Values estimated by a neural network for known or invented materials.

Compound & Method & Remark & ΔEf [eV atom⁻¹] \\
\hline
amorphous tin-silicon-antimony-selenium (10 at.% Sn, 43 at.% Si, 5 at.% Sb and 42 at.% Se) & ML-r2SCAN+rVV10 & a learned potential made the glass & -0.17 \\
amorphous Zr94Ti6 oxide & ML-r2SCAN+rVV10 & a learned potential made the glass & -3.65 \\
a-Si0.84N0.16:H (50 at.% H, mass density 1.890 g cm⁻³) & ML-r2SCAN+rVV10 & a learned potential made the glass & -0.02 \\
amorphous Zn-doped GeO2 (10 cation % Zn) & ML-r2SCAN+rVV10 & a learned potential made the glass & -1.69 \\
amorphous hafnium-yttrium-phosphorus alloy (73 at.% Hf, 9 at.% Y and 18 at.% P) & ML-r²SCAN & a learned potential made the glass & -0.41 \\
amorphous Nb46La36Al18 oxide & ML-r2SCAN+rVV10 & a learned potential made the glass & -3.29 \\
amorphous germanium-tellurium-selenium (20 at.% Ge, 19 at.% Te and 61 at.% Se) & ML-r2SCAN+rVV10 & a learned potential made the glass & -0.09 \\
amorphous tantalum-silicon alloy (66 at.% Ta and 34 at.% Si) & ML-r²SCAN & a learned potential made the glass & -0.29 \\
a-(Ge0.52Ti0.35Si0.13)O2 & ML-r2SCAN+rVV10 & a learned potential made the glass & -2.40 \\
a-Ta-B-La-O (cation ratio Ta:B:La = 72:20:8) & ML-r2SCAN+rVV10 & a learned potential made the glass & -2.99 \\
amorphous lanthanum-nickel-nitrogen (55 at.% La, 34 at.% Ni and 11 at.% N, mass density 2.613 g cm⁻³) & ML-r2SCAN+rVV10 & a learned potential made the glass & -0.31 \\
a-Si-B-Na-O (cation ratio Si:B:Na = 64:26:10) & ML-r2SCAN+rVV10 & a learned potential made the glass & -2.82 \\
a-In-Ti-O (cation ratio In:Ti = 52:48) & ML-r2SCAN+rVV10 & a learned potential made the glass & -2.63 \\
amorphous B30C31N39 at 2.970 g/cm³ & ML-r2SCAN+rVV10 & a learned potential made the glass & -0.35 \\
amorphous tungsten-tellurium-sulfur (17 at.% W, 38 at.% Te and 45 at.% S) & ML-r2SCAN+rVV10 & a learned potential made the glass & -0.17 \\
a-Ti31.1Mg8.8O38.5N21.6 & ML-r2SCAN+rVV10 & a learned potential made the glass & -2.57 \\
a-B-Lu-Hf-O (cation ratio B:Lu:Hf = 54:28:18) & ML-r2SCAN+rVV10 & a learned potential made the glass & -3.16 \\
a-Si:H (74 at.% H, mass density 1.373 g cm⁻³) & ML-r2SCAN+rVV10 & a learned potential made the glass & -0.17 \\
amorphous Fe48Si26Ge26 oxide & ML-r2SCAN+rVV10 & a learned potential made the glass & -2.25 \\
amorphous Te29Si40Se31 & ML-r2SCAN+rVV10 & a learned potential made the glass & -0.13 \\
amorphous zirconium-molybdenum-nickel-boron alloy (66 at.% Zr, 18 at.% Mo, 11 at.% Ni and 5 at.% B) & ML-r²SCAN & a learned potential made the glass & 0.00 \\
amorphous Co46B33Nb21 & ML-r²SCAN & a learned potential made the glass & -0.15 \\
amorphous Sn58Ga33Si9 oxide & ML-r2SCAN+rVV10 & a learned potential made the glass & -1.91 \\
amorphous Si76Co11Ta8Na5 oxide & ML-r2SCAN+rVV10 & a learned potential made the glass & -2.88 \\